Rough figures, taken from calculations and perturbed at random

With approximate HSE06, we obtain for a nearest-neighbor pair of substitutional lanthanum on the hafnium sublattice and indium on the hafnium site in monoclinic HfO2 (space group P21/c) (remark: the host may rearrange around In_Hf–La_Hf(+2); the host may rearrange around In_Hf–La_Hf(+1); a lower state of In_Hf–La_Hf(+1) may be missing) a +2/+1 level relative to the VBM of 0.57 eV.